Estimates, from a fitted model

# ML-estimated refractive index n; ML-estimated formation energy [eV atom⁻¹]; ML-estimated bulk modulus [GPa]
Rb2Sr2S3O12 1.56 -2.32 37.6
LuIn(BO3)2 1.81 -2.87 160
Pb0.552Cd0.0546Ca0.2184Sr0.175F2 1.65 -3.06 63
Tl2Ni4As4O15 1.89 -1.38 60
Rb2CuBr4H4O2 1.71 -1.20 15.4
Y(BO2)3 [C2/c, monoclinic] 1.74 -3.08 157
Ca(BrO3)2 [Pa-3] 1.70 -0.78 31.7
GeGa1.96Sc0.04O3F2 1.86 -2.30 68
Tb3Eu5O12 2.02 -3.62 136
CsMg2BCl2O3 1.50 -2.66 29.4
Pb0.9Cd0.1F2 1.79 -2.33 59
MnCd2Re2Fe4O16 2.27 -1.67 112
Cs2CoF4 [Pnma] 1.46 -2.72 28.1
Na2B6HClO10 1.54 -2.47 52
Pb2TiO4 2.39 -2.07 37.3
Eu2Mo2O9 2.06 -2.75 99
CrAgTe2 3.80 -0.32 45.6
KCo3B5O11 1.76 -2.29 139
SnI0.1Br3 2.12 -0.79 11.2
In2Fe2CuPbS8 3.18 -0.60 56
Mn3Fe2Si6O18 1.79 -2.67 114
Ba2SrFe4O9 2.08 -2.32 95
LiNa(SnAs)2 3.95 -0.39 32.2
CdTbO2I 2.16 -2.39 60